Surrogate-model predictions

Q: What does estimated r2SCAN+rVV10 give for cubic PbSe(100)/cubic KMgF₃(100)?
A: The work of separation (WoS) is 0.37 J m-2.

Task: estimate the estimated r2SCAN+rVV10 result for a Ga(010)/Ta-terminated TaN(0001) (tungsten carbide structure) stack (remark: this method has passed no lab check, and failed one on pairs that react).
Answer: interfacial cleavage energy 4.02 J m-2

Task: estimate the estimated r2SCAN+rVV10 result for tetragonal Nb₅Si₃(100)/tetragonal Nb₃Si(100).
Answer: work of separation (WoS) 5 J m-2

Task: estimate the estimated r2SCAN+rVV10 result for P-6m2 WC(10-10) on F-43m CdSe(110) (remark: this method failed a lab check: work of separation).
Answer: work of separation (WoS) 0.88 J m-2